Surrogate-model predictions for real and hypothetical materials (not calculations).

the junction between Ga0.1875Al0.8125As and AlSb0.75As0.25, strained to Al0.125Ga0.875Sb (001) was studied in ML-HSE06 + SOC (remark: this method failed a lab check), where its conduction band offset (AlAs0.25Sb0.75 relative to Al0.8125Ga0.1875As) equals 0.48 eV.